Estimates for ideal, clean interfaces

| compound | theory | remark | interfacial work of separation [J/m²] |
|---|---|---|---|
| cubic BaSnO3(110) grown on rhombohedral Ca2PI(0001) | ML-r²SCAN+rVV10 | - | 0.3 |
| tetragonal V8N(100) grown on tetragonal Ni3P(100) | ML-r²SCAN+rVV10 | - | 5.2 |
| P4/mmm FePt(100) on Pnma Co2Si(101) | ML-r²SCAN+rVV10 | - | 4.8 |
| hexagonal Pt2B(10-10) grown on rhombohedral MnTiO3(01-12) | ML-r²SCAN+rVV10 | this method failed a lab check: work of separation | 1.8 |
| hexagonal Tm(0001) grown on rhombohedral KNdTe2(0001) | ML-r²SCAN+rVV10 | this method failed a lab check: work of separation | 0.4 |
| PbFCl-type CaHBr(001) grown on trigonal SnS2(0001) | ML-r²SCAN+rVV10 | - | 0.2 |
| tetragonal Sn(110) grown on orthorhombic Sr2Nb2O7(010) | ML-r²SCAN+rVV10 | this method failed a lab check: work of separation | 0.3 |
| F-43m ZnSe(110) on I4/mcm BaTe2(112) | ML-r²SCAN+rVV10 | - | 0.5 |
| orthorhombic Ru2Si(010) grown on cubic K2O(110) | ML-r²SCAN+rVV10 | this method failed a lab check: work of separation | 1.2 |
| P4/mmm MnIr(110) on Pm-3m SrTiO3(110) | ML-r²SCAN+rVV10 | this method failed a lab check: work of separation | 1.5 |
| rhombohedral As(0001) grown on tetragonal La2Pd2O5(100) | ML-r²SCAN+rVV10 | this method failed a lab check: work of separation | 0.6 |
| cubic NaCl(100) grown on zinc-blende BeTe(110) | ML-r²SCAN+rVV10 | - | 0.2 |
| rutile RuO2(101) grown on tetragonal Ir3Si(101) | ML-r²SCAN+rVV10 | - | 2.8 |
| P-62m TaN(11-20) on P-6m2 MoP(10-10) | ML-r²SCAN+rVV10 | - | 1.3 |
| cubic Mg2Sn(110) grown on cubic RuSi(100) | ML-r²SCAN+rVV10 | - | 2 |
| P6/mmm MgB2(10-10) on Im-3m Ta(110) | ML-r²SCAN+rVV10 | - | 5.7 |
| bcc Li(100) grown on orthorhombic P2O5(100) | ML-r²SCAN+rVV10 | this method failed a lab check: work of separation | 1.1 |
| hexagonal Hf(10-10) grown on monoclinic Ba3P14(010) | ML-r²SCAN+rVV10 | this method failed a lab check: work of separation | 3.4 |
| Fd-3m YPt2(110) on R-3m Sr3V2O8(01-12) | ML-r²SCAN+rVV10 | this method failed a lab check: work of separation | 1.5 |
| Cd(0001) deposited on SrMoO4(001) | ML-r²SCAN+rVV10 | this method failed a lab check: a work of adhesion's change between two substrates | 0.4 |
| cubic Co2MnSi(111) grown on tetragonal Ga2Te5(100) | ML-r²SCAN+rVV10 | this method failed a lab check: work of separation | 2.6 |
| C2/c Y2SiO5(10-1) on P4/ncc Sr3SiO5(101) | ML-r²SCAN+rVV10 | - | 1.5 |
| kesterite Cu2ZnSnS4(100) grown on cubic Ar(110) | ML-r²SCAN+rVV10 | - | 0.2 |
| AgMg(110) deposited on AlPO4(10−12) | ML-r²SCAN+rVV10 | this method failed a lab check: a work of adhesion's change between two substrates | 0.8 |
| perovskite Ti3AlC(100) grown on triclinic Nb2Se9(001) | ML-r²SCAN+rVV10 | this method failed a lab check: work of separation | 3.2 |
| P-4m2 InGaAs2(112) [zincblende (110)] on Pn-3m Cu2O(110) | ML-r²SCAN+rVV10 | - | 1.3 |
| tetragonal CdSiAs2(110) grown on rhombohedral SrCN2(11-20) | ML-r²SCAN+rVV10 | - | 0.8 |
| trigonal Rb2PtC2(10-10) grown on monoclinic AlGa3N4(010) [wurtzite (11-20)] | ML-r²SCAN+rVV10 | - | 0.5 |
| B20 PdGa(110) grown on cubic CsCl(110) | ML-r²SCAN+rVV10 | this method failed a lab check: work of separation | 0.4 |
| Fm-3m Yb(111) on P63/mmc MoSe2(0001) | ML-r²SCAN+rVV10 | this method failed a lab check: work of separation | 1.2 |
| cubic LaAlO3(110) grown on orthorhombic Sb2S3(101) | ML-r²SCAN+rVV10 | - | 0.7 |
| CuPd(110) deposited on MoO2(100) | ML-r²SCAN+rVV10 | this method has passed no lab check, and failed one on pairs that react | 1.6 |